Estimates from a network trained on simulations for known or invented materials:

When Ca3Mg5 (Cmcm) is calculated with ML-r²SCAN, the mean interband ε2 from 800 to 2500 nm is 39.5.
We ran ML-r²SCAN on La2Pd4GaSi3 (P-4m2) and found that its mean interband ε2 from 800 to 2500 nm is 33.4.
We ran ML-r²SCAN on Sc6Ge2SeS3 (C2/m) and found that its mean interband ε2 from 800 to 2500 nm is 9.7.
When SrZnCuAsP (C2/m) is calculated with ML-r²SCAN, the mean interband ε2 from 800 to 2500 nm is 8.6.
When Hf4NbB6 (Cmmm) is calculated with ML-r²SCAN, the mean interband ε2 from 800 to 2500 nm is 24.3.
We ran ML-r²SCAN on Mg5Ag6 (P-1) and found that its mean interband ε2 from 800 to 2500 nm is 33.7.
We ran ML-r²SCAN on V2NiN (P63/mmc) and found that its mean interband ε2 from 800 to 2500 nm is 46.8.
When Ca2Ni4AsSi3 (P-4m2) is calculated with ML-r²SCAN, the mean interband ε2 from 800 to 2500 nm is 35.4.
When AlTi2S4 (Fd-3m) is calculated with ML-r²SCAN, the mean interband ε2 from 800 to 2500 nm is 10.8.
When LaScB12 (P4/mmm) is calculated with ML-r²SCAN, the mean interband ε2 from 800 to 2500 nm is 7.2.
When RhRuAs (P-62m) is calculated with ML-r²SCAN, the mean interband ε2 from 800 to 2500 nm is 43.3.
When Ba2CuZn3Sn4 (P-4m2) is calculated with ML-r²SCAN, the mean interband ε2 from 800 to 2500 nm is 22.1.